# Neural-network predictions for materials that may not exist (not simulated directly)

Formula; Theory; Remark; Refractive index at 633 nm
melt-quenched amorphous (Al₂O₃)₀.₆₂₆(CaO)₀.₂₆(SiO₂)₀.₁₁₄; ML-r2SCAN with HSE06's shift; "a learned potential made the glass; this method failed a lab check"; 1.659
amorphous In38Sn31Al18W13 oxide; ML-r2SCAN with HSE06's shift; "a learned potential made the glass; this method failed a lab check"; 2.013
melt-quenched amorphous (B₂O₃)₀.₆(SiO₂)₀.₄; ML-r2SCAN with HSE06's shift; "a learned potential made the glass; this method failed a lab check"; 1.465
amorphous 33.3In2O3–41.3MgO–25.3SnO2 (mol%); ML-r2SCAN with HSE06's shift; "a learned potential made the glass; this method failed a lab check"; 2.014
amorphous Pt36In35Ta21Sn8 oxide; ML-r2SCAN with HSE06's shift; "a learned potential made the glass; this method failed a lab check"; 2.121
melt-quenched amorphous (In₂O₃)₀.₃₃₁(SnO₂)₀.₅₃₅(Al₂O₃)₀.₀₇₇(ZnO)₀.₀₅₆; ML-r2SCAN with HSE06's shift; "a learned potential made the glass; this method failed a lab check"; 2.057
amorphous Zr75Ta12Al9Mo4 oxide; ML-r2SCAN with HSE06's shift; "a learned potential made the glass; this method failed a lab check"; 2.156
amorphous La73Si15Ti12 oxide; ML-r2SCAN with HSE06's shift; "a learned potential made the glass; this method failed a lab check"; 2.021